Machine-learning estimates, not calculations

- Pm-3m NdCd(110) on P-3m1 SnSe2(0001): ML-r2SCAN+rVV10 (remark: this method failed a lab check: work of separation) work of separation (WoS) 2 J m⁻²
- interface between Ir(111) and Sr-terminated SrVO<sub>3</sub>(001): ML-r2SCAN+rVV10 (remark: this method has passed no lab check, and failed one on pairs that react) interfacial cleavage energy 1.5 J m⁻²
- Pb(001) on LaGaO3(010) (orthorhombic perovskite structure): ML-r2SCAN+rVV10 (remark: this method failed a lab check: a work of adhesion's change between two substrates) interfacial cleavage energy 1.18 J m⁻²
- rock-salt MgO(100)/trigonal BaMg<sub>2</sub>P<sub>2</sub>(10-11) junction: ML-r2SCAN+rVV10 work of separation (WoS) 0.5 J m⁻²
- F-43m SiGe(110) on Pnma YScO3(001): ML-r2SCAN+rVV10 work of separation (WoS) 1.95 J m⁻²
- tetragonal YSi<sub>2</sub>(001)/tetragonal HfH<sub>2</sub>(101) junction: ML-r2SCAN+rVV10 work of separation (WoS) 2.3 J m⁻²
- orthorhombic TiGe<sub>2</sub>(111)/tetragonal NbAs(001) junction: ML-r2SCAN+rVV10 work of separation (WoS) 3.49 J m⁻²
- tetragonal NbP(101)/hexagonal Ni<sub>3</sub>N(11-21) junction: ML-r2SCAN+rVV10 work of separation (WoS) 3.73 J m⁻²
- cubic LaSe(100)/tetragonal Ba<sub>2</sub>ZnN<sub>2</sub>(001) junction: ML-r2SCAN+rVV10 (remark: this method failed a lab check: work of separation) work of separation (WoS) 1.8 J m⁻²
- orthorhombic TiSi(001)/Td-WTe<sub>2</sub>(001) junction: ML-r2SCAN+rVV10 work of separation (WoS) 0.9 J m⁻²
- cubic YNiBi(110)/rhombohedral NaInS<sub>2</sub>(10-14) junction: ML-r2SCAN+rVV10 work of separation (WoS) 1.01 J m⁻²
- interface between Al(111) and WO<sub>2</sub>(111): ML-r2SCAN+rVV10 (remark: this method has passed no lab check, and failed one on pairs that react) interfacial cleavage energy 2.13 J m⁻²
- bcc Nb(110)/chalcopyrite CuAlTe<sub>2</sub>(001) junction: ML-r2SCAN+rVV10 (remark: this method failed a lab check: work of separation) work of separation (WoS) 2.13 J m⁻²
- CsCl-type HoHg(111)/cubic YIr<sub>2</sub>(111) junction: ML-r2SCAN+rVV10 work of separation (WoS) 3.95 J m⁻²
- B2 TbMg(110)/monoclinic BiSe<sub>2</sub>(100) junction: ML-r2SCAN+rVV10 (remark: this method failed a lab check: work of separation) work of separation (WoS) 2.43 J m⁻²
- rhombohedral PdCoO<sub>2</sub>(0001)/orthorhombic PdSe<sub>2</sub>(001) junction: ML-r2SCAN+rVV10 (remark: this method failed a lab check: work of separation) work of separation (WoS) 2.48 J m⁻²
- hexagonal FeSn(0001)/γ-AgI(111)B junction: ML-r2SCAN+rVV10 (remark: this method failed a lab check: work of separation) work of separation (WoS) 1.17 J m⁻²
- tetragonal CoSn<sub>2</sub>(100)/cubic Mo<sub>3</sub>Ge(110) junction: ML-r2SCAN+rVV10 work of separation (WoS) 3.98 J m⁻²
- D03 Fe<sub>3</sub>Al(100)/tetragonal GeO<sub>2</sub>(100) junction: ML-r2SCAN+rVV10 (remark: this method failed a lab check: work of separation) work of separation (WoS) 3.11 J m⁻²
- hexagonal LaZn<sub>5</sub>(11-21)/hexagonal Co(10-11) junction: ML-r2SCAN+rVV10 work of separation (WoS) 3.27 J m⁻²
- cubic ThN(100)/fcc Ni(100) junction: ML-r2SCAN+rVV10 work of separation (WoS) 3.1 J m⁻²
- hexagonal NbSe<sub>2</sub>(0001)/tetragonal YPO<sub>4</sub>(100) junction: ML-r2SCAN+rVV10 (remark: this method failed a lab check: work of separation) work of separation (WoS) 0.4 J m⁻²
- cubic NbRuSb(100)/cubic BaZrO<sub>3</sub>(100) junction: ML-r2SCAN+rVV10 work of separation (WoS) 1.41 J m⁻²
- trigonal Se(10-10)/monoclinic In<sub>2</sub>Ge<sub>2</sub>O<sub>7</sub>(010) junction: ML-r2SCAN+rVV10 work of separation (WoS) 0.58 J m⁻²